# Machine-learning estimates for known or invented materials (not first-principles results)

We ran ML-r2SCAN+U on orthorhombic ZnAlMgP3O8 in Pmm2 (at 300 K) and found that its lattice thermal diffusivity αL is 2.19 mm²/s. We ran ML-r2SCAN+rVV10 on Zn5Te4O in Imm2 (at 300 K) and found that its lattice thermal diffusivity αL is 2.85 mm²/s. When tetragonal GdMnCa2PO3 in P4/nmm (at 300 K) is calculated with ML-r²SCAN, the lattice thermal diffusivity αL is 1.80 mm²/s. We ran ML-r2SCAN+U on Co3F8·2H2O in P-1 (at 300 K) and found that its lattice thermal diffusivity αL is 1.02 mm²/s. When orthorhombic BaPt2CaO6 in Amm2 (at 300 K) is calculated with ML-r²SCAN, the lattice thermal diffusivity αL is 5.0 mm²/s. We ran ML-r²SCAN on CdMgCr4S8 in F-43m (at 300 K) and found that its lattice thermal diffusivity αL is 6.9 mm²/s. We ran ML-r²SCAN on Rb2Ag2HfS4 in P42/mcm (at 300 K) and found that its lattice thermal diffusivity αL is 0.46 mm²/s. When triclinic Zn4SeS3 in P-1 (at 300 K) is calculated with ML-r2SCAN+rVV10, the lattice thermal diffusivity αL is 8.9 mm²/s. When tetragonal SnNiYLaS6 in I4/m (at 300 K) is calculated with ML-r2SCAN+rVV10, the lattice thermal diffusivity αL is 1.12 mm²/s. When monoclinic PdBa6S5 in C2/m (at 300 K) is calculated with ML-r2SCAN+rVV10, the lattice thermal diffusivity αL is 3.28 mm²/s. We ran ML-r²SCAN on rhombohedral BaC6Te in R3c (at 300 K) and found that its lattice thermal diffusivity αL is 2.06 mm²/s. We ran ML-r2SCAN+rVV10 on triclinic C2H6RuO6As2 in P-1 (at 300 K) and found that its lattice thermal diffusivity αL is 1.14 mm²/s. We ran ML-r2SCAN+rVV10 on trigonal HfGeTe3 in P-31m (at 300 K) and found that its lattice thermal diffusivity αL is 2.25 mm²/s. When orthorhombic Ag4CdBe3Tb4Te12 in C222 (at 300 K) is calculated with ML-r2SCAN+rVV10, the lattice thermal diffusivity αL is 0.54 mm²/s. When rhombohedral VAlF6 in R-3 (at 300 K) is calculated with ML-r2SCAN+U, the lattice thermal diffusivity αL is 4.4 mm²/s. We ran ML-r2SCAN+U on MgZnSnO4 in Imma (at 300 K) and found that its lattice thermal diffusivity αL is 7.4 mm²/s. We ran ML-r²SCAN on Ca2Nb2O7 in P-1 (at 300 K) and found that its lattice thermal diffusivity αL is 1.15 mm²/s. We ran ML-r²SCAN on monoclinic W3TiTl2O12 in C2 (at 300 K) and found that its lattice thermal diffusivity αL is 0.58 mm²/s. When hexagonal GeC in P6_3mc (at 300 K) is calculated with ML-r²SCAN, the lattice thermal diffusivity αL is 88 mm²/s. When orthorhombic BaSi6C8 in Imm2 (at 300 K) is calculated with ML-r²SCAN, the lattice thermal diffusivity αL is 17.2 mm²/s. When rhombohedral BiYO3 in R-3 (at 300 K) is calculated with ML-r²SCAN, the lattice thermal diffusivity αL is 1.53 mm²/s. We ran ML-r2SCAN+U on Mg2NiTeO6 in P21/c (at 300 K) and found that its lattice thermal diffusivity αL is 1.86 mm²/s. We ran ML-r2SCAN+U on rhombohedral Pd3Ni2O8 in R-3m (at 300 K) and found that its lattice thermal diffusivity αL is 10.4 mm²/s. When hexagonal SeC in P6_3mc (at 300 K) is calculated with ML-r²SCAN, the lattice thermal diffusivity αL is 9.6 mm²/s. We ran ML-r²SCAN on orthorhombic SrGe2S5 in Cmce (at 300 K) and found that its lattice thermal diffusivity αL is 0.52 mm²/s. We ran ML-r²SCAN on monoclinic SnAs2O7 in C2 (at 300 K) and found that its lattice thermal diffusivity αL is 1.89 mm²/s. When hexagonal LiTb3SiS7 in P6_3 (at 300 K) is calculated with ML-r²SCAN, the lattice thermal diffusivity αL is 1.18 mm²/s. When trigonal Ir2SnCs2O6 in P-3m1 (at 300 K) is calculated with ML-r²SCAN, the lattice thermal diffusivity αL is 4.4 mm²/s. We ran ML-r2SCAN+rVV10 on orthorhombic AsOF in Pnma (at 300 K) and found that its lattice thermal diffusivity αL is 1.14 mm²/s. We ran ML-r²SCAN on cubic Cu3La3Sb4 in I-43d (at 300 K) and found that its lattice thermal diffusivity αL is 1.42 mm²/s. When hexagonal Ti3La4CaO13 in P6_3 (at 300 K) is calculated with ML-r²SCAN, the lattice thermal diffusivity αL is 0.80 mm²/s. We ran ML-r²SCAN on HoTaO4 in P2/c (at 300 K) and found that its lattice thermal diffusivity αL is 2.65 mm²/s.